Surrogate-model predictions for materials that may not exist

Ca2Zn4Ga3Si in #115
functional: ML-DFT (r2SCAN)
stiffness coefficient c66: 33.5 GPa

Ba2MgIr3Si4 in P-4m2
functional: ML-DFT (r2SCAN)
optical dielectric constant (real part, 633 nm): -6.3

SrYAuTe2S(011) in #63
functional: ML-DFT (r2SCAN)
energy of filled surface states above the top of the valence band: 0.334 eV

CdGaPS in #160, Cu_Ga center
functional: ML-hybrid DFT (HSE06)
remark: further charges may be stable
trap depth Ec − Et (0/-): 1.61 eV